Estimates for ideal, clean interfaces

Within ML-r²SCAN+rVV10, a TiAl(101)/MoN(0001) stack (remark: this method has passed no lab check, and failed one on pairs that react) is found to have a W_sep of 5.2 J/m2. Within ML-r²SCAN+rVV10, an Al(111)/IrO2(101) stack (remark: this method has passed no lab check, and failed one on pairs that react) is found to have a W_sep of 4.2 J/m2. Within ML-r²SCAN+rVV10, a Pnma FeB(001)/P63/mmc Tc(10-10) junction is found to have a W_sep of 4.3 J/m2. an Im-3m Ta(110)/P6/mmm SrPd5(10-10) junction was studied in ML-r²SCAN+rVV10, where its W_sep equals 4.8 J/m2.